Estimates from a network trained on simulations for materials that may not exist

crystal  method  remark  predicted Tauc gap [eV]
a-Te-In-Sn (25 at.% In and 7 at.% Sn, balance Te)  ML-r2SCAN with HSE06's shift  a learned potential made the glass; this method failed a lab check  0.61
amorphous Fe71Hf29 oxide  ML-r2SCAN with HSE06's shift  a learned potential made the glass; this method failed a lab check  4.01
amorphous tin tantalum oxide (Ta/(Sn+Ta) = 0.45)  ML-r2SCAN with HSE06's shift  a learned potential made the glass; this method failed a lab check  3.87
a-Se-In-Sb-Ge (11 at.% In, 10 at.% Sb and 3 at.% Ge, balance Se)  ML-r2SCAN with HSE06's shift  a learned potential made the glass; this method failed a lab check  1.28
amorphous As17Te27S24Se32  ML-r2SCAN with HSE06's shift  a learned potential made the glass; this method failed a lab check  1.04
a-Si-S-Te (35 at.% S and 20 at.% Te, balance Si)  ML-r2SCAN with HSE06's shift  a learned potential made the glass; this method failed a lab check  1.81
amorphous W40B31Si29 oxide  ML-r2SCAN with HSE06's shift  a learned potential made the glass; this method failed a lab check  4.41
a-Ge-As-Te-Sb (25 at.% As, 23 at.% Te and 6 at.% Sb, balance Ge)  ML-r2SCAN with HSE06's shift  a learned potential made the glass; this method failed a lab check  0.34
a-Te-As-Sb (35 at.% As and 25 at.% Sb, balance Te)  ML-r2SCAN with HSE06's shift  a learned potential made the glass; this method failed a lab check  0.57
amorphous Ta93Ge7 oxide  ML-r2SCAN with HSE06's shift  a learned potential made the glass; this method failed a lab check  4.70
amorphous Si74B26 oxynitride with 33% N  ML-r2SCAN with HSE06's shift  a learned potential made the glass; this method failed a lab check  5.42
a-Te-Se-Ge (13 at.% Se and 4 at.% Ge, balance Te)  ML-r2SCAN with HSE06's shift  a learned potential made the glass; this method failed a lab check  0.55
amorphous Ta65Ba18Nb17 oxide  ML-r2SCAN with HSE06's shift  a learned potential made the glass; this method failed a lab check  4.55
a-S-Ge-Se (42 at.% Ge and 5 at.% Se, balance S)  ML-r2SCAN with HSE06's shift  a learned potential made the glass; this method failed a lab check  1.62
amorphous hafnium lanthanum zirconium oxide (La/(Hf+La+Zr) = 0.18, Zr/(Hf+La+Zr) = 0.12)  ML-r2SCAN with HSE06's shift  a learned potential made the glass; this method failed a lab check  5.41
amorphous Fe81B15Zr4 oxynitride with 50% N  ML-r2SCAN with HSE06's shift  a learned potential made the glass; this method failed a lab check  2.93